Machine-learning estimates, not calculations

{"formula": "Sc2O3", "sg": "Ia-3", "case": "Y on the Sc site paired with a Sc vacancy, q = -3, bixbyite", "xc": "ML-predicted r2SCAN", "migration enthalpy [eV]": 2.75}
{"formula": "Ge", "sg": "Fd-3m", "case": "Ni migration by the interstitial mechanism, diamond-cubic, charge +1", "xc": "surrogate r2SCAN", "hopping barrier for long-range diffusion [eV]": 0.14}
{"formula": "ZnTe", "case": "interstitial Mn atoms, q = +1, zinc-blende", "xc": "ML-r2SCAN", "migration energy [eV]": 0.43}
{"formula": "GaSb", "sg": "F-43m", "case": "-4 state of Sr_Ga bound to a nearest-neighbour Ga vacancy, zinc-blende", "xc": "ML-HSE06", "migration barrier [eV]": 2.27}